# A fitted model's guesses (not first-principles results)

[ML-HSE06 hybrid DFT] monoclinic Ba2 In2 P4 Sr1 in #12: optical birefringence = 0.177
[ML-r2SCAN + SOC] monoclinic Br5 K4 Rb1 in #12: k-linear spin-splitting coefficient of the valence band = 0.0000 eV Å